# Surrogate-model predictions for possibly hypothetical materials (not calculations)

Calculations on the interface of In0.4375Ga0.5625As with In0.375Al0.625As grown on GaSb(001) with ML-HSE06 with spin–orbit coupling (remark: this method failed a lab check) yield a CBO (In0.375Al0.625As − In0.4375Ga0.5625As) of 0.7 eV.